Machine-learning estimates, not calculations

| Compound | Space group | System | Method | Remark | Result |
|---|---|---|---|---|---|
| cubic SiC | F-43m | diffusion of interstitial Zr, 3C, q=0 | ML-predicted r2SCAN meta-GGA | - | migration barrier 1.62 eV |
| Si | - | interstitial Si neighboring a Co interstitial defect | surrogate HSE06 hybrid DFT | - | Eb (Co_i[0] + Si_i[-] -> (Co_i–Si_i)[-], energy released on pairing) 1.71 eV |
| monoclinic HfO2 | P2_1/c | interstitial O neighboring Lu at the Hf position | estimated HSE06 hybrid DFT | shallow levels aren't counted | acceptor ionization energy (0/-) 1.22 eV |
| ZrO2 | P42/nmc | Fe migration by the interstitial mechanism, tetragonal, charge 0 | estimated r2SCAN meta-GGA | - | migration barrier 1.39 eV |
| zinc blende ZnS | F-43m | N interstitial defect neighboring Si at the Zn position | ML-estimated HSE06 hybrid DFT | - | Eb (neutral pair from neutral constituents, energy released on pairing) 2.25 eV |
| TaC | Fm-3m | Ni migration by the vacancy mechanism, rock-salt, on C's site, paired with a vacancy of C | ML-r2SCAN meta-GGA | - | migration barrier 3.99 eV |
| BN | F-43m | Cu migration by the interstitial mechanism, zinc-blende, charge 0 | ML-estimated HSE06 hybrid DFT | - | migration barrier 0.66 eV |
| monoclinic HfZrO4 | Pc | interstitial O neighboring Sr at the Hf position, ordered alloy phase | estimated HSE06 hybrid DFT | - | Eb (Sr_Hf[2-] + O_i[2-] -> (Sr_Hf–O_i)[4-], energy released on pairing) 0.18 eV |
| ZrSiO4 | I41/amd | Pt migration by the interstitial mechanism, zircon-type, charge +2 | ML-predicted HSE06 hybrid DFT | - | migration barrier 1.1 eV |
| Y2O3 | Ia-3 | Te migration by the interstitial mechanism, bixbyite, charge +6 | ML-r2SCAN meta-GGA | - | migration barrier 2.81 eV |
| wurtzite ZnO | P63mc | Ag on Zn's site next to Y on Zn's site | ML-estimated HSE06 hybrid DFT | - | Eb (Ag_Zn[0] + Y_Zn[+] -> (Ag_Zn–Y_Zn)[+], energy released on pairing) 0.15 eV |
| GaN | - | Y at the Ga position neighboring F at the N position | surrogate HSE06 hybrid DFT | shallow levels aren't counted | E(2+/0) - E_VBM 2.54 eV |
| α-Al2O3 | R-3c | vacancy of Al next to interstitial Co | ML-predicted HSE06 hybrid DFT | - | Eb (V_Al[3-] + Co_i[+] -> (V_Al–Co_i)[2-], energy released on pairing) 2.53 eV |
| α-quartz SiO2 | P3_221 | Li interstitial defect neighboring C at the O position | ML-estimated HSE06 hybrid DFT | shallow levels aren't counted | acceptor ionization energy (0/-) 4.35 eV |
| cubic Sc2O3 | - | Mn interstitial defect neighboring Mg at the Sc position | estimated HSE06 hybrid DFT | - | Eb (EF = Ev + Eg/2, energy released on pairing) 1.03 eV |
| tetragonal InGaAs2 | P-4m2 | diffusion of interstitial Ti, ordered zinc-blende, q=+1 | ML-predicted HSE06 hybrid DFT | - | migration barrier 1 eV |
| β-Ga2O3 | C2/m | Mo on Ga's site next to Sn on Ga's site | ML-HSE06 hybrid DFT | - | Eb (neutral pair from neutral constituents, energy released on pairing) -0.03 eV |
| bixbyite In2O3 | Ia-3 | interstitial O neighboring Be at the In position | surrogate HSE06 hybrid DFT | - | Eb (Be_In[0] + O_i[+] -> (Be_In–O_i)[+], energy released on pairing) 1.77 eV |
| cassiterite (SnO2) | - | Ti at the Sn position neighboring S at the O position | estimated HSE06 hybrid DFT | shallow levels aren't counted | E(6+/4+) - E_VBM 0.61 eV |
| Si2N2O | Cmc21 | Be on Si's site next to Zr on Si's site | ML-HSE06 hybrid DFT | - | Eb (Be_Si[+] + Zr_Si[0] -> (Be_Si–Zr_Si)[+], energy released on pairing) 0.7 eV |
| wurtzite BeO | P63mc | Ag on Be's site next to Hf on Be's site | ML-estimated HSE06 hybrid DFT | - | Eb (Ag_Be[-] + Hf_Be[2-] -> (Ag_Be–Hf_Be)[3-], energy released on pairing) 0.15 eV |
| molybdenite (MoS2) | P6_3/mmc | B at the Mo position neighboring B at the Mo position | ML-HSE06 hybrid DFT | shallow levels aren't counted | E(-/2-) - E_VBM 0.58 eV |
| InP | - | Zr at the In position neighboring Sr at the In position | estimated HSE06 hybrid DFT | - | Eb (EF = Ev + Eg/2, energy released on pairing) 0.34 eV |
| C | Fd-3m | N on C's site next to Se on C's site | ML-predicted HSE06 hybrid DFT | shallow levels aren't counted | acceptor ionization energy (0/-) 4.44 eV |
| LaAlO3 | R-3c | vanadium migration by the interstitial mechanism, rhombohedral, charge +2 | ML-estimated HSE06 hybrid DFT | - | migration barrier 1.93 eV |
| beta-Si3N4 | - | vacancy on the N sublattice neighboring I at the N position | ML-HSE06 hybrid DFT | - | Eb (I_N[0] + V_N[3-] -> (I_N–V_N)[3-], energy released on pairing) 2.6 eV |
| hexagonal La2O3 | - | interstitial O neighboring Ga at the O position | ML-estimated HSE06 hybrid DFT | shallow levels aren't counted | E(+/-) - E_VBM 3.25 eV |
| anatase TiO2 | - | Sn at the Ti position neighboring Si at the Ti position | ML-HSE06 hybrid DFT | - | Eb (Fermi level at the host's own trapped hole's level, energy released on pairing) 0.11 eV |
| diamond-cubic Ge | Fd-3m | K on Ge's site next to interstitial Li | ML-predicted HSE06 hybrid DFT | shallow levels aren't counted | acceptor ionization energy (0/-) 0.45 eV |
| CaF2 | Fm-3m | Ga migration by the interstitial mechanism, fluorite-type, charge +1 | ML-r2SCAN meta-GGA | - | migration barrier 1.15 eV |
| tetragonal HfSiO4 | I4_1/amd | Si-on-Hf antisite neighboring In at the Si position | ML-HSE06 hybrid DFT | shallow levels aren't counted | E_CBM - E(0/-) 6.05 eV |
| GaAs | - | K interstitial defect neighboring a Cr interstitial defect | surrogate HSE06 hybrid DFT | - | Eb (neutral pair from neutral constituents, energy released on pairing) 0.26 eV |